Machine-learning estimates, not calculations

According to ML-HSE06, migration of interstitial W in Si (Fd-3m) (diamond-cubic, charge +1) has a kinetic barrier to long-range diffusion of 1.89 eV. At the ML-HSE06 level, a single Y atom replacing Hf and a vacancy left by a missing Hf atom on neighbouring sites in monoclinic HfO2 (P21/c) (remark: shallow levels aren't counted) shows a position of the -1/-3 level above the VBM of 2.16 eV. According to ML-predicted HSE06, Au on C's site next to interstitial H in 4H-SiC (P63mc) (remark: shallow levels aren't counted) has a thermodynamic charge transition level (+2/+1) from the valence band of 0.28 eV. At the surrogate r2SCAN level, interstitial Co atoms in the +1 charge state in Al2O3 (C2/m) (θ-phase) shows a diffusion barrier of 0.28 eV. According to estimated HSE06, substitutional N on the O site directly beside substitutional Ca on the Ge site in rutile GeO2 (P42/mnm) has a binding energy for E_F pinned at the valence band's top of 2.94 eV.